Surrogate-model predictions for known or invented materials

[ML-DFT (r2SCAN)] intermetallic ZrNi2Zn (P63/mmc): interband contribution to ε2 at 1.5 eV = 19.7